Neural-network predictions (not calculations).

Compound	Space group	Method	N(E$_F$) [per eV per atom]
K2Al2Ga3Ni5Pt4	Pmmm	ML-DFT-r2SCAN	0.41
W$_5$Au$_2$ intermetallic	C2/c, no. 15	ML-DFT-r2SCAN	0.49
BaMnCo$_2$Ge (barium manganese cobalt germanide)	Pca2$_1$, no. 29	ML-DFT-r2SCAN	0.54
SnCu$_2$Se$_2$S	Cmc2$_1$, no. 36	ML-DFT-r2SCAN	0.011
Ca$_2$ScAs$_2$ (calcium scandium arsenide)	C2/m, no. 12	ML-DFT-r2SCAN	0.17
Os$_4$MoFe$_3$Zr$_6$Hf$_2$	Pmc2$_1$, no. 26	ML-DFT-r2SCAN	0.48
Y$_2$Si$_6$Ni$_3$Ge$_4$	P2$_1$/m, no. 11	ML-DFT-r2SCAN	0.25
Al3Pt2	Cmce	ML-DFT-r2SCAN	0.24
Ca$_3$Ga$_2$Ge$_3$ (calcium gallium germanide)	Pnma, no. 62	ML-DFT-r2SCAN	0.13
SbFeZn2Zr	P4/mmm	ML-DFT-r2SCAN	0.33
SrMn$_6$Ge$_2$ (strontium manganese germanide)	P4/mmm, no. 123	ML-DFT-r2SCAN	0.48
Ce$_5$Sn$_3$ intermetallic	P6$_3$/mcm, no. 193	ML-DFT-r2SCAN	0.7
Ba$_3$Ga$_2$Ge$_3$ (barium gallium germanide)	Pnma, no. 62	ML-DFT-r2SCAN	0.21
HfNi$_2$Ti$_2$ intermetallic	I4/mmm, no. 139	ML-DFT-r2SCAN	0.7
Ca2LuAgB5As5Pt	R-3m	ML-DFT-r2SCAN	0.09
SrLi$_3$ intermetallic	Pnma, no. 62	ML-DFT-r2SCAN	0.6